Surrogate-model predictions for possibly hypothetical materials (not simulated directly).

Crystal  Space group  Case  Functional  Result
Sc3Mg3CuGe2  P-62m  (10-10) surface  ML-r2SCAN meta-GGA  energy of hydrogen adsorption with the regularized-restored SCAN (r²SCAN) functional -1.01 eV
Pd3N  Pnma  (001) surface  ML-r2SCAN meta-GGA  energy of sulfur adsorption with the regularized-restored SCAN (r²SCAN) functional -1.60 eV
Zn3CoO4  Pmc21  (110)-oriented surface  an ML model of the study of adsorption in HSE06+D4 (starting from r2SCAN's structures)  ΔE_ads(H2O) at the HSE06-D4 level -1.12 eV
CaYRhPd  P4mm  (001) surface  ML-RPBE  RPBE-calculated sulfur adsorption energy ΔE_S* -2.67 eV
InPS4  C2/m  (001)-oriented surface  ML-RPBE  RPBE-calculated hydrogen adsorption energy ΔE_H* 1.05 eV
W2N  I41/amd  (001)-oriented surface  ML-RPBE  RPBE-calculated nitrogen adsorption energy ΔE_N* -0.82 eV
Hg2WO4  P21/c  (010)-oriented surface  an ML model of the study of adsorption in HSE06 (starting from r2SCAN+rVV10's structures)  CO adsorption energy (HSE06) -0.07 eV
CdZnSe2  I-42d  (100)-oriented surface  ML-r2SCAN meta-GGA  E_ads of OH (r2SCAN) 1.17 eV